Estimates, from a fitted model

CuSbSeO: ML-estimated thermal conductivity = 1.1 W/(m K)

ordered Sn0.75Ge0.25Cd2: ML-estimated thermal conductivity = 30 W/(m K)